These calculated values have been blurred a little, so none is exact

monoclinic HfO2, complex of substitutional C on the O sublattice and substitutional Sn on the Hf sublattice
functional: approximate HSE06
remark: the host may rearrange around C_O–Sn_Hf(+6); C_O–Sn_Hf(+6) may not be converged; the host may rearrange around C_O(+6); C_O(+6) may not be converged
pair binding energy for a Fermi level at the host's own trapped hole's level: -0.8 eV